Compound; Space group; Case; Method; Remark; Result
Fe(110) on KBr(001) (rock salt structure); -; -; ML-r2SCAN+rVV10; this method failed a lab check; work of separation 0.50 J/m²
GaAsSb (31.25% Sb)/AlAsSb (31.25% Sb), strained to ZnSe0.25Te0.75 (001); -; -; ML-HSE06+SOC; this method failed a lab check; hole barrier from the first layer into the second 0.49 eV
In0.5625Ga0.4375As/In0.1875Al0.75Ga0.0625As0.5Sb0.5 on InP(001); -; -; ML-HSE06+SOC; this method failed a lab check; electron barrier from the first layer into the second 1.01 eV
MgCuO2; Cmcm; Mg migration by the vacancy mechanism, charge: 2, path: the easiest; ML-r2SCAN on a learned potential's paths; -; migration barrier 1.07 eV
Hg3CdSe4; Pmn21; interstitial C; an ML model of the study of a defect (r2SCAN, against HSE06's band edges); further charges may be stable; defect's formation energy in mid-gap, under the growth that favours it 2.73 eV
CrCl2 homobilayer; -; -; ML-r2SCAN+rVV10; this method failed a lab check; work of separation 0.207 J/m²
Ni2Sb2ScZr (102); I-42d; -; ML-r²SCAN; -; surface energy 1.51 J/m²
O3Sr; Aea2; chlorine replacing oxygen; ML-r2SCAN with HSE06 band edges; further charges may be stable; transition level above valence band (0/-1) 1.80 eV